Estimates, from a fitted model

For each compound: ML-estimated C44 [GPa]; ML-estimated coefficient of thermal conductivity [W/mK]; ML-estimated melting temperature [K]; ML-estimated bulk modulus [gigapascals]
NaKSeO4 | 16.9 1.6 930 31.3
C0.08V0.92 | 49.4 17 1900 183
ZnSc2O4 | 86 9 2300 173
Zr3Si | 60 6.6 2100 115
KBSO4 | 15.9 2.9 880 27.9
AuCoCr (Fm-3m, no. 225) | 89 20 1500 163
In2.1Sn1.9 | 11.0 39 380 42.5
VN0.95O0.05 | 133 23 2500 274
HfN1.05Li0.15 | 160 36 3100 248